# A fitted model's guesses for possibly hypothetical materials (not calculations)

[ML-r2SCAN] Mg3Ag/silica interface (remark: a learned potential made the glass): unrelaxed work of separation = 1.1 J/m²
[ML-r2SCAN with HSE06 band edges] CoIn2 on ZnO(10-10) (remark: this method failed a lab check): electron barrier = 0.0 eV